Surrogate-model predictions

crystal  space group  system  functional  result
α-Al2O3  R-3c  Cl on O's site next to Te on O's site  ML-estimated HSE06  binding energy (positive = bound) for Cl_O• + Te_O× → (Cl_O-Te_O)• 0.53 eV
4H-silicon carbide  -  F at the C position adjacent to Cu at an interstitial site  ML-estimated HSE06  binding energy (positive = bound) for neutral pair from neutral constituents 2.46 eV
HfO2  P21/c  W migration by the interstitial mechanism, monoclinic, charge +4  ML-predicted HSE06  migration barrier 2.74 eV
β-Ga2O3  C2/m  Ca on Ga's site next to Mg on Ga's site  ML-HSE06  binding energy (positive = bound) for Ca_Ga′ + Mg_Ga′ → (Ca_Ga-Mg_Ga)′′ -0.47 eV